Machine-learning estimates, not calculations

Calculations on M'-GdTaO4 (11-1) covered by cubic ruthenium monosilicide (110) with estimated r²SCAN+rVV10 yield a work of separation of 0.77 J/m2. Calculations on cubic aluminum antimonide (111)A covered by CrB-type nickel monoboride (010) with estimated r²SCAN+rVV10 (remark: this method failed a lab check: work of separation) yield a work of separation of 1.44 J/m2. With estimated r²SCAN+rVV10, we obtain for the ruthenium diboride (210)/sodium (110) interface (remark: this method has passed no lab check, and failed one on pairs that react) a work of separation of 1.76 J/m2. Calculations on orthorhombic Na2PtO2 (001) covered by orthorhombic Fe3Al2Si4 (010) with estimated r²SCAN+rVV10 (remark: this method failed a lab check: work of separation) yield a work of separation of 1.27 J/m2. With estimated r²SCAN+rVV10, we obtain for rhombohedral RbNdS2 (0001) covered by β-W (111) (remark: this method failed a lab check: work of separation) a work of separation of 0.47 J/m2. With estimated r²SCAN+rVV10, we obtain for Fd-3m LuRh2(110) on Fd-3m C(100) (remark: this method failed a lab check: work of separation) a work of separation of 3.92 J/m2. With estimated r²SCAN+rVV10, we obtain for tetragonal Si3Ge (110) [diamond structure (100)] covered by cubic BaNbO3 (110) (remark: this method failed a lab check: work of separation) a work of separation of 1.28 J/m2. With estimated r²SCAN+rVV10, we obtain for rhombohedral Ba2BiSbO6 (0001) covered by cubic nickel monoaluminide (111) (remark: this method failed a lab check: work of separation) a work of separation of 1.16 J/m2. With estimated r²SCAN+rVV10, we obtain for cubic strontium fluoride (111) covered by M-LiTa3O8 (110) a work of separation of 0.31 J/m2. With estimated r²SCAN+rVV10, we obtain for orthorhombic indium(I) iodide (001) covered by fluorite-type dysprosium dihydride (111) (remark: this method failed a lab check: work of separation) a work of separation of 0.77 J/m2. With estimated r²SCAN+rVV10, we obtain for titanium dioxide (100) [P42/mnm] covered by orthorhombic potassium aurate (011) a work of separation of 0.73 J/m2. Calculations on orthorhombic Ti6Ge5 (110) covered by orthorhombic copper germanide (100) with estimated r²SCAN+rVV10 yield a work of separation of 3.02 J/m2.